Output of a DFT surrogate for real and hypothetical materials (not first-principles results)

Formula; Space group; Method; Result
Cu₂Sb₂Te₅; Cm; ML-r²SCAN+rVV10; cohesive energy with spin-orbit coupling 2.81 eV/atom
cubic NaCl (100) with a hexagonal Ti (0001) overlayer; -; ML-r²SCAN+rVV10; shortest distance across 2.64 Å
Lu₂(CN₂)NI; Cmmm; ML-r²SCAN shifted to the HSE06 gap; estimated onset above band gap 0.981 eV
NiH₁₃C₁₃BrN₁₀O₆; P2₁/c; ML-r²SCAN+rVV10 shifted to the HSE06 gap; direct absorption at 589 nm 0.0 per μm